Estimated by a model fitted to DFT

Q: What does ML-HSE06 give for a complex of a La atom occupying a Hf site and a Mo atom occupying a Hf site in HfO2 (Pca21)?
A: The binding energy with the Fermi level at the conduction band's bottom is -0.39 eV.

Task: estimate the ML-predicted HSE06 result for a complex of Ga substituting for C and a H atom at an interstitial site in 3C-SiC (F-43m) (remark: shallow levels aren't counted).
Answer: depth of the +2/+1 level below the CBM 2.1 eV

Q: What does surrogate HSE06 give for Sc on Zr's site next to Te on O's site in monoclinic ZrO2 (P21/c)?
A: The pair binding energy (Sc_Zr(-1) + Te_O(0) → Sc_Zr–Te_O(-1)) is 0.43 eV.